# Machine-learning estimates for known or invented materials (not calculations)

compound	symmetry	theory	distance to the next conduction band of its spin [eV]
Li2LaNpO2Te2	P4mm	ML-r2SCAN	0.04
Bi2CrSe4Br	C2/m	ML-r2SCAN+rVV10	0.15
Ag1 Cl8 In2 Os1	P-1	ML-r2SCAN+rVV10	0.67
Ag3 Cl2 F6 Os1	Pnnm	ML-r2SCAN	0.00